Estimates, from a fitted model

Columns: ML-estimated linear thermal expansion coefficient [ppm/K]; ML-estimated bulk modulus [GPa]
PtSb₂Se₆ is 15, 39.5
Fe0.97Sb1.99As0.008P0.012O4 is 9, 47.7
CSc2Se is 10, 115
La₁₀In₆Pb is 13, 47.0
P4/mbm V3Si2 is 10, 189
EuClSe is 17, 51
Al₆P is 14, 81
P2₁/c Ca₂GeS₄ is 12, 43.4
tellurium dichloride (TeCl₂) (Pnma) is 28, 15.3
P63/mmc RuSi2 is 7.3, 199
Nb₂.₂Al₁.₈ is 9, 161
ZrInAs is 12, 91
Li₃Na(SO₄)₂ is 24, 43.1
SmAu₃O₆ is 8, 137
Al₂Mg₃Se₆ is 11, 44.4
Hf₀.₈Ti₀.₂N is 8, 264
Eu₀.₆Sr₀.₄ is 27, 12.5
Eu₃GaAs₃ is 14, 49.6
AgHoSe₂ is 12, 56
CaNiSnO₄ is 10, 141
CuGe₂As₃ is 8, 74
Li₂O₅SnZr is 12, 112
Hf₀.₀₉Mo₀.₉₁ is 5.7, 244
Co₂CO₄ is 13, 126
Te₀.₁Ag₂Se₀.₉ is 20, 62
Ru₀.₉₄₀₅Sb₀.₀₄₉₅O is 7.7, 251
C6O8Pb is 20, 22.6
Hf₀.₈SiV₂.₂ is 8, 171
Ti₂AlC₀.₅₄N₀.₄₆ is 8, 154
MoO₅ is 30, 16.8
Hg₀.₉₈Cd₀.₀₂Te is 4.9, 43.0
PrSeO is 13, 84